Estimates from a network trained on simulations for possibly hypothetical materials (not first-principles results)

ML-r2SCAN run on Y2Ti5Co5Si2 (space group I4/mcm) finished: universal anisotropy index A^U = 0.32
ML-r2SCAN run on triclinic Al3CO2 (space group No. 1) finished: universal anisotropy index A^U = 0.60